# Machine-learning estimates (not first-principles results)

With ML-r2SCAN+rVV10, we obtain for a (0001)-oriented HgHfBr6 surface (P3_112) a surface energy of 0.10 J m⁻².
With ML-r²SCAN, we obtain for a (100)-oriented Ta8Ge surface (I4/mmm) a surface energy of 2.55 J m⁻².
Calculations on a (001)-oriented Hf4BN2 surface (Cmcm) with ML-r²SCAN yield a surface energy of 2.29 J m⁻².
With ML-r²SCAN, we obtain for a (010)-oriented Cu5Si2 surface (Cmcm) a surface energy of 1.13 J m⁻².